{"compound": "Fe3GeZr", "space_group": "#113", "system": "neutral v_Ge defect, Ge-rich limit", "method": "ML-r2SCAN", "ΔE_f [eV]": 2.80}
{"compound": "BaAgAuSiTe4", "space_group": "#5", "method": "ML-r2SCAN and r2SCAN+rVV10", "ε(0)": 15.1}
{"compound": "erbium nickel antimonide ErNiSb", "space_group": "#216", "method": "ML-PBEsol", "shear elastic modulus [GPa]": 66}
{"compound": "cadmium germanide Cd8Ge", "space_group": "#139", "method": "ML-r2SCAN", "predicted bandgap [eV]": 0.00}
{"compound": "iron rhodium germanide Fe5Rh4Ge", "space_group": "#12", "system": "(13-3) slab", "method": "ML-r2SCAN", "work function Φ [eV]": 4.73}
{"compound": "sodium lithium tantalum oxide Na2LiTa3O9", "space_group": "#2", "method": "ML-r2SCAN", "ε(0)": 26.8}
{"compound": "Bi3Mn–amorphous HfO2 interface", "method": "ML-r2SCAN", "remark": "a learned potential made the glass", "unrelaxed work of adhesion [J/m2]": 0.21}
{"compound": "amorphous Ta48Si34Al18 oxynitride with 29% N", "method": "ML-r2SCAN", "remark": "a learned potential made the glass", "formation energy [eV atom⁻¹]": -2.32}
{"compound": "glassy Ga0.2Ge0.48Te0.32", "method": "ML-r2SCAN+D3", "remark": "a learned potential made the glass", "formation energy [eV atom⁻¹]": -0.09}
{"compound": "SrSnO3/KTa0.5Nb0.5O3, strained to Y0.5Bi0.5LuO3 (001)", "method": "an ML model of a dielectric-dependent hybrid+SOC", "remark": "this method failed a lab check", "conduction-band offset (KTa0.5Nb0.5O3 minus SrSnO3) [eV]": -0.41}
{"compound": "cesium tungsten osmium oxide CsWOsO6", "space_group": "#74", "method": "ML-r2SCAN", "hole effective mass [m_e]": 1.88}
{"compound": "P2Se3", "space_group": "#14", "system": "P and Se on each other's sites, charge: 0", "method": "ML-r2SCAN+rVV10", "antisite pair formation energy (nearby sites) [eV]": 1.65}
{"compound": "glassy silicon aluminum tantalum oxynitride (Al/(Si+Al+Ta) = 0.31, Ta/(Si+Al+Ta) = 0.19, N/(N+O) = 0.4)", "method": "ML-r2SCAN", "remark": "a learned potential made the glass", "formation energy [eV atom⁻¹]": -2.14}
{"compound": "InAs/GaAsSb (Sb content 6.25%), strained to GaAs (001)", "method": "ML-HSE06+SOC", "remark": "this method failed a lab check", "valence-band offset (InAs minus GaAs0.9375Sb0.0625) [eV]": 0.25}
{"compound": "orthorhombic YBO3(100)/orthorhombic Si2N2O(110) interface", "method": "ML-r2SCAN+rVV10 with HSE06 band edges", "valence-band offset (YBO3 minus Si2N2O) [eV]": -1.10}
{"compound": "strontium scandium bismuth telluride SrSc2Bi4Te10", "space_group": "#167", "method": "ML-r2SCAN+rVV10", "bulk modulus K [GPa]": 32.1}
{"compound": "glassy Si0.46Al0.33Ti0.11Sr0.1O1.73", "method": "ML-r2SCAN", "remark": "a learned potential made the glass", "predicted energy gap including band tails [eV]": 3.33}
{"compound": "glassy La0.57Ta0.43O1.93", "method": "ML-r2SCAN+rVV10", "remark": "a learned potential made the glass", "E [GPa]": 85}
{"compound": "TaNb3W2Mo6", "space_group": "R3m", "method": "ML-r2SCAN", "predicted bandgap [eV]": 0.00}
{"compound": "VNi3 contact on diamond(110)", "method": "ML-r2SCAN with HSE06 band edges", "remark": "this method failed a lab check", "φ_Bn [eV]": 4.34}
{"compound": "Cs7AgPb8 intermetallic", "space_group": "#205", "method": "ML-HSE06", "predicted bandgap [eV]": 1.22}
{"compound": "Ta(110) on Li3PO4(010) (lithiophosphate structure)", "method": "ML-r2SCAN+rVV10", "remark": "this method failed a lab check", "ideal work of separation [J/m2]": 0.80}
{"compound": "yttrium arsenide Y4As3", "space_group": "#166", "system": "(01-18) slab", "method": "ML-r2SCAN", "work function Φ [eV]": 3.28}
{"compound": "sodium scandium sulfide NaSc3S4", "space_group": "#194", "method": "ML-r2SCAN", "formation energy [eV atom⁻¹]": -2.06}
{"compound": "Nb3Al", "space_group": "Pm-3n", "system": "(211) surface", "method": "ML-r2SCAN+rVV10", "work function Φ [eV]": 4.01}
{"compound": "titanium aluminum nitride Ti4AlN4", "space_group": "#87", "method": "ML-r2SCAN", "room-temperature resistivity [μΩ·cm]": 37.8}
{"compound": "solid solution of magnesium in tungsten at a temperature of 600 K", "method": "ML-r2SCAN", "grain boundary segregation free energy [eV]": -0.77}
{"compound": "Ge2Mo5P3Pd2Pt3", "space_group": "#162", "method": "ML-r2SCAN", "bulk modulus K [GPa]": 207}
{"compound": "rubidium sodium tungsten sulfide Rb3NaW2S8", "space_group": "#164", "method": "ML-r2SCAN", "shear elastic modulus [GPa]": 8.3}
{"compound": "hafnium nitride Hf2N", "space_group": "#136", "method": "ML-r2SCAN, quasi-harmonic to first order", "α_V/3 at 300 K (r2SCAN) [×10⁻⁶ K⁻¹]": 5.4}
{"compound": "praseodymium copper sulfide Pr4CuS3", "space_group": "#139", "system": "sulfur vacancy migration, path: the easiest", "method": "ML-r2SCAN on a learned potential's paths", "migration barrier E_m [eV]": 2.45}
{"compound": "Y2Ir4GaGe3", "space_group": "P-4m2", "method": "ML-r2SCAN", "bare plasma frequency ω_pl [eV]": 3.92}